# Values estimated by a neural network for possibly hypothetical materials (not first-principles results)

Ca5Mg6Bi6P6 [Pmc21], at 300 K
functional: ML-r²SCAN+rVV10
wavenumber below which vibrational modes carry 90% of the heat current: 138 cm^-1